According to ML-r2SCAN with HSE06 band edges, a strontium-on-bismuth antisite in SrBi₂O₄ in C2/m (growth conditions giving the lowest defect formation energy) (remark: further charges may be stable) has a formation energy ΔE_f with the Fermi level at the center of the bandgap of 1.11 eV.
According to ML-r2SCAN with HSE06 band edges, the arsenic vacancy in TlGa₂AlAs₄ in I4̄ (growth conditions giving the lowest defect formation energy) (remark: further charges may be stable) has a formation energy ΔE_f with the Fermi level at the center of the bandgap of 2.12 eV.
According to ML-r2SCAN with HSE06 band edges, a terbium dopant on a strontium site in SrSi₇N₁₀ in Pc (growth conditions giving the lowest defect formation energy) (remark: further charges may be stable) has a formation energy ΔE_f with the Fermi level at the center of the bandgap of 1.40 eV.
At the ML model of the study of a defect (r2SCAN+rVV10, against HSE06's band edges) level, a holmium dopant on a bismuth site in Ca₄Bi₂O in I4/mmm (remark: further charges may be stable) shows a ΔH_f of the defect at E_F = E_VBM + E_g/2 in its most favorable growth limit of 2.75 eV.
According to ML-r2SCAN with HSE06 band edges, a ruthenium self-interstitial in Bi₇Ru₃O₁₈ in Cm (growth conditions giving the lowest defect formation energy) (remark: further charges may be stable) has a formation energy ΔE_f with the Fermi level at the center of the bandgap of 1.36 eV.
At the ML-r2SCAN with HSE06 band edges level, the nickel vacancy in NiCa₂(CO₃)₂F₂ in Cmcm (growth conditions giving the lowest defect formation energy) (remark: further charges may be stable) shows a formation energy ΔE_f with the Fermi level at the center of the bandgap of 1.11 eV.
At the ML model of the study of a defect (r2SCAN, against HSE06's band edges) level, an iridium dopant on a bismuth site in mullite-type Bi₂Al₄O₉ (remark: further charges may be stable) shows a ΔH_f of the defect at E_F = E_VBM + E_g/2 in its most favorable growth limit of 2.26 eV.
According to an ML model of the study of a defect (r2SCAN, against HSE06's band edges), an iron dopant on a magnesium site in Mg₂PN₃ in Cmc2₁ (remark: further charges may be stable) has a ΔH_f of the defect at E_F = E_VBM + E_g/2 in its most favorable growth limit of 1.19 eV.
At the ML model of the study of a defect (r2SCAN+rVV10, against HSE06's band edges) level, a lanthanum dopant on a tin site in K₂MgSn₄Hg₃Te₇ in P1̄ (remark: further charges may be stable) shows a ΔH_f of the defect at E_F = E_VBM + E_g/2 in its most favorable growth limit of 0.75 eV.
According to ML-r2SCAN with HSE06 band edges, the indium vacancy in Ag₂In₂Se₃S in C2 (growth conditions giving the lowest defect formation energy) (remark: further charges may be stable) has a formation energy ΔE_f with the Fermi level at the center of the bandgap of 2.27 eV.
According to ML-r2SCAN with HSE06 band edges, an aluminum dopant on a silicon site in Ca₄MgSi₂N₆ in Fddd (growth conditions giving the lowest defect formation energy) (remark: further charges may be stable) has a formation energy ΔE_f with the Fermi level at the center of the bandgap of 0.24 eV.
According to an ML model of the study of a defect (r2SCAN, against HSE06's band edges), interstitial hydrogen in Ba₃La₄O₉ in R3 (remark: further charges may be stable) has a ΔH_f of the defect at E_F = E_VBM + E_g/2 in its most favorable growth limit of 0.32 eV.
At the ML-r2SCAN with HSE06 band edges level, a sulfur-on-mercury antisite in Mg₂HgS₃ in Fdd2 (growth conditions giving the lowest defect formation energy) (remark: further charges may be stable) shows a formation energy ΔE_f with the Fermi level at the center of the bandgap of 2.01 eV.
At the ML-r2SCAN+rVV10 with HSE06 band edges level, Sb vacancy in GaAl2Sb3 in Cc (in the growth that favours it most) (remark: further charges may be stable) shows a formation energy ΔE_f with the Fermi level at the center of the bandgap of 2.80 eV.
According to an ML model of the study of a defect (r2SCAN, against HSE06's band edges), interstitial Br in BaO in P63/mmc (remark: further charges may be stable) has a ΔH_f of the defect at E_F = E_VBM + E_g/2 in its most favorable growth limit of 4.57 eV.
At the ML-r2SCAN with HSE06 band edges level, a cobalt dopant on a lithium site in alpha-trilithium borate (growth conditions giving the lowest defect formation energy) (remark: further charges may be stable) shows a formation energy ΔE_f with the Fermi level at the center of the bandgap of 1.77 eV.
At the ML-r2SCAN with HSE06 band edges level, interstitial hydrogen in beryllium arsenide (Be₃As₂) in P3̄ (growth conditions giving the lowest defect formation energy) (remark: further charges may be stable) shows a formation energy ΔE_f with the Fermi level at the center of the bandgap of 1.59 eV.
At the ML model of the study of a defect (r2SCAN, against HSE06's band edges, with one trapped carrier's self-interaction removed) level, a zinc dopant on a potassium site in KIrS₂ in R3̄m (remark: further charges may be stable) shows a ΔH_f of the defect at E_F = E_VBM + E_g/2 in its most favorable growth limit of 2.10 eV.
According to ML-r2SCAN with HSE06 band edges, a fluorine dopant on a selenium site in ordered ZnSe₀.₂₅S₀.₇₅ in R3m (growth conditions giving the lowest defect formation energy) (remark: further charges may be stable) has a formation energy ΔE_f with the Fermi level at the center of the bandgap of 0.87 eV.
At the ML-r2SCAN+rVV10 with HSE06 band edges level, Se vacancy in CdZn2Se3 in Cc (in the growth that favours it most) (remark: further charges may be stable) shows a formation energy ΔE_f with the Fermi level at the center of the bandgap of 1.70 eV.
At the ML-r2SCAN with HSE06 band edges level, Ge on Sb's site in ZrRhSb in F-43m (in the growth that favours it most) (remark: further charges may be stable) shows a formation energy ΔE_f with the Fermi level at the center of the bandgap of -0.07 eV.
According to ML-r2SCAN+rVV10 with HSE06 band edges, a terbium dopant on a zinc site in ZnSiS₃ in P3₁21 (growth conditions giving the lowest defect formation energy) (remark: further charges may be stable) has a formation energy ΔE_f with the Fermi level at the center of the bandgap of 1.53 eV.
At the ML-r2SCAN+rVV10 with HSE06 band edges level, a nitrogen dopant on an antimony site in ordered Sb₂Se₀.₇₅S₂.₂₅ in P1̄ (growth conditions giving the lowest defect formation energy) (remark: further charges may be stable) shows a formation energy ΔE_f with the Fermi level at the center of the bandgap of 2.54 eV.
At the ML-r2SCAN with HSE06 band edges level, F on S's site in YCuS2 in Pnma (in the growth that favours it most) (remark: further charges may be stable) shows a formation energy ΔE_f with the Fermi level at the center of the bandgap of 1.48 eV.
According to an ML model of the study of a defect (r2SCAN+rVV10, against HSE06's band edges, with one trapped carrier's self-interaction removed), a chromium dopant on a magnesium site in Mg₂CdTe₃ in Cc (remark: further charges may be stable) has a ΔH_f of the defect at E_F = E_VBM + E_g/2 in its most favorable growth limit of 0.98 eV.
At the ML-r2SCAN with HSE06 band edges level, the calcium vacancy in barytocalcite barium calcium carbonate (growth conditions giving the lowest defect formation energy) (remark: further charges may be stable) shows a formation energy ΔE_f with the Fermi level at the center of the bandgap of -0.85 eV.
According to ML-r2SCAN with HSE06 band edges, Te vacancy in KLiMgTe2 in P4/mnc (in the growth that favours it most) (remark: further charges may be stable) has a formation energy ΔE_f with the Fermi level at the center of the bandgap of 1.08 eV.
According to ML-r2SCAN with HSE06 band edges, a manganese dopant on an aluminum site in ordered Ga₀.₁₂₅Al₀.₈₇₅N in Cm (growth conditions giving the lowest defect formation energy) (remark: further charges may be stable) has a formation energy ΔE_f with the Fermi level at the center of the bandgap of 1.45 eV.
According to ML-r2SCAN with HSE06 band edges, a potassium dopant on a barium site in Ba₄Ga₂O₇ in P2₁/c (growth conditions giving the lowest defect formation energy) (remark: further charges may be stable) has a formation energy ΔE_f with the Fermi level at the center of the bandgap of -0.53 eV.
At the ML model of the study of a defect (r2SCAN, against HSE06's band edges) level, interstitial hydrogen in RbLiBeSiTeSe₃ in P1 (remark: further charges may be stable) shows a ΔH_f of the defect at E_F = E_VBM + E_g/2 in its most favorable growth limit of 1.69 eV.
At the ML-r2SCAN with HSE06 band edges level, interstitial H in CaGa2GeAs4 in I-42m (in the growth that favours it most) (remark: further charges may be stable) shows a formation energy ΔE_f with the Fermi level at the center of the bandgap of 1.16 eV.
At the ML-r2SCAN with HSE06 band edges level, the zinc vacancy in LiZn₂GaS₄ in I4̄2m (growth conditions giving the lowest defect formation energy) (remark: further charges may be stable) shows a formation energy ΔE_f with the Fermi level at the center of the bandgap of 1.25 eV.